- SiO2/HfO2 (amorphous, oxide dipole layer with Pa/Ge = 75/25): ML-r2SCAN (remark: a learned potential made the glass; this method failed a lab check; the HfO2 is largely crystalline) Vth shift -0.21 V
- SiO2/HfO2 (amorphous, oxide dipole layer with In/Be = 75/25): ML-r2SCAN (remark: a learned potential made the glass; this method failed a lab check; the HfO2 is largely crystalline) Vth shift -0.11 V
- SiO2/HfO2 (amorphous, dipole layer: U oxide, cation dose: 3.6×10¹⁴/cm²): ML-r2SCAN (remark: a learned potential made the glass; this method failed a lab check; the HfO2 is largely crystalline) Vth shift -0.26 V
- SiO2/HfO2 (amorphous, dipole layer: Gd oxide, cation dose: 3.6×10¹⁴/cm²): ML-r2SCAN (remark: a learned potential made the glass; this method failed a lab check; the HfO2 is largely crystalline) Vth shift -0.45 V
- SiO2/HfO2 (amorphous, oxide dipole layer with B/Be = 50/50): ML-r2SCAN (remark: a learned potential made the glass; this method failed a lab check; the HfO2 is largely crystalline) Vth shift 0.00 V
- SiO2/HfO2 (amorphous, oxide dipole layer with P/W = 75/25): ML-r2SCAN (remark: a learned potential made the glass; this method failed a lab check; the HfO2 is largely crystalline) Vth shift -0.46 V
- amorphous SiO2/HfO2 with an oxide layer of 75% Ca and 25% Li: ML-r2SCAN (remark: a learned potential made the glass; this method failed a lab check; the HfO2 is largely crystalline) Vth shift -0.87 V
- SiO2/HfO2 (amorphous, oxide dipole layer with Ca/Ga = 50/50): ML-r2SCAN (remark: a learned potential made the glass; this method failed a lab check; the HfO2 is largely crystalline) Vth shift -0.46 V
- amorphous SiO2/HfO2 with an oxide layer of 75% Lu and 25% Te: ML-r2SCAN (remark: a learned potential made the glass; this method failed a lab check; the HfO2 is largely crystalline) Vth shift -0.32 V
- amorphous SiO2/HfO2 with an oxide layer of 75% Ge and 25% Pr: ML-r2SCAN (remark: a learned potential made the glass; this method failed a lab check; the HfO2 is largely crystalline) Vth shift -0.22 V
- SiO2/HfO2 (amorphous, oxide dipole layer with Ba/Be = 75/25): ML-r2SCAN (remark: a learned potential made the glass; this method failed a lab check; the HfO2 is largely crystalline) Vth shift -1.16 V
- SiO2/HfO2 (amorphous, oxide dipole layer with In/Na = 50/50): ML-r2SCAN (remark: a learned potential made the glass; this method failed a lab check; the HfO2 is largely crystalline) Vth shift -0.98 V
- SiO2/HfO2 (amorphous, oxide dipole layer with Ag/Hg = 75/25): ML-r2SCAN (remark: a learned potential made the glass; this method failed a lab check; the HfO2 is largely crystalline) Vth shift -0.88 V
- amorphous SiO2/HfO2 stack with a layer of actinium oxide: ML-r2SCAN (remark: a learned potential made the glass; this method failed a lab check; the HfO2 is largely crystalline) Vth shift -0.60 V
- SiO2/HfO2 (amorphous, oxide dipole layer with Ho/Na = 75/25): ML-r2SCAN (remark: a learned potential made the glass; this method failed a lab check; the HfO2 is largely crystalline) Vth shift -0.77 V
- amorphous SiO2/HfO2 with an oxide layer of 75% Al and 25% C: ML-r2SCAN (remark: a learned potential made the glass; this method failed a lab check; the HfO2 is largely crystalline) Vth shift 0.08 V
- SiO2/HfO2 (amorphous, oxide dipole layer with La/P = 50/50): ML-r2SCAN (remark: a learned potential made the glass; this method failed a lab check; the HfO2 is largely crystalline) Vth shift -0.49 V
- a-SiO2/a-HfO2 (oxide layer: 50% Be + 50% W, 3.6×10¹⁴ cations/cm²): ML-r2SCAN (remark: a learned potential made the glass; this method failed a lab check; the HfO2 is largely crystalline) Vth shift 0.01 V
- SiO2/HfO2 (amorphous, oxide dipole layer with In/Sr = 75/25): ML-r2SCAN (remark: a learned potential made the glass; this method failed a lab check; the HfO2 is largely crystalline) Vth shift -0.51 V
- SiO2/HfO2 (amorphous, oxide dipole layer with Ba/Pb = 75/25): ML-r2SCAN (remark: a learned potential made the glass; this method failed a lab check; the HfO2 is largely crystalline) Vth shift -1.32 V
- SiO2/HfO2 (amorphous, oxide dipole layer with Eu/Ho = 50/50): ML-r2SCAN (remark: a learned potential made the glass; this method failed a lab check; the HfO2 is largely crystalline) Vth shift -0.39 V
- SiO2/HfO2 (amorphous, oxide dipole layer with V/Ca = 75/25): ML-r2SCAN (remark: a learned potential made the glass; this method failed a lab check; the HfO2 is largely crystalline) Vth shift -0.36 V
- amorphous SiO2/HfO2 with an oxide layer of 75% W and 25% Zr: ML-r2SCAN (remark: a learned potential made the glass; this method failed a lab check; the HfO2 is largely crystalline) Vth shift -0.18 V
- amorphous SiO2/HfO2 with an oxide layer of 50% Li and 50% Mg: ML-r2SCAN (remark: a learned potential made the glass; this method failed a lab check; the HfO2 is largely crystalline) Vth shift -0.66 V
- SiO2/HfO2 (amorphous, oxide dipole layer with Na/B = 75/25): ML-r2SCAN (remark: a learned potential made the glass; this method failed a lab check; the HfO2 is largely crystalline) Vth shift -1.37 V
- SiO2/HfO2 (amorphous, oxide dipole layer with Ga/Y = 75/25): ML-r2SCAN (remark: a learned potential made the glass; this method failed a lab check; the HfO2 is largely crystalline) Vth shift -0.03 V
- SiO2/HfO2 (amorphous, oxide dipole layer with Mo/Tc = 75/25): ML-r2SCAN (remark: a learned potential made the glass; this method failed a lab check; the HfO2 is largely crystalline) Vth shift -0.23 V
- SiO2/HfO2 (amorphous, oxide dipole layer with P/La = 75/25): ML-r2SCAN (remark: a learned potential made the glass; this method failed a lab check; the HfO2 is largely crystalline) Vth shift -0.54 V
- SiO2/HfO2 (amorphous, oxide dipole layer with Ag/Y = 75/25): ML-r2SCAN (remark: a learned potential made the glass; this method failed a lab check; the HfO2 is largely crystalline) Vth shift -0.89 V
- SiO2/HfO2 (amorphous, oxide dipole layer with Al/V = 50/50): ML-r2SCAN (remark: a learned potential made the glass; this method failed a lab check; the HfO2 is largely crystalline) Vth shift 0.03 V
- SiO2/HfO2 (amorphous, oxide dipole layer with La/Nd = 50/50): ML-r2SCAN (remark: a learned potential made the glass; this method failed a lab check; the HfO2 is largely crystalline) Vth shift -0.62 V
- SiO2/HfO2 (amorphous, oxide dipole layer with Y/P = 75/25): ML-r2SCAN (remark: a learned potential made the glass; this method failed a lab check; the HfO2 is largely crystalline) Vth shift -0.34 V